Rough figures, taken from calculations and perturbed at random

alpha-quartz silicon dioxide in P3_221, F_O-Mg_Si pair
functional: approximate HSE06
E_b (positive = bound) for F_O^• + Mg_Si′ -> (F_O–Mg_Si)^×: 3.34 eV